Formula	Symmetry	Functional	Result
Ca9Zr2P4O7	P-1	ML-DFT-r2SCAN	formation energy from the elements -2.6 eV/atom
Cu-Zr-Al compound Cu2ZrAl	Fm-3m, #225	ML-DFT-r2SCAN	bulk resistivity at room temperature 16 micro-ohm cm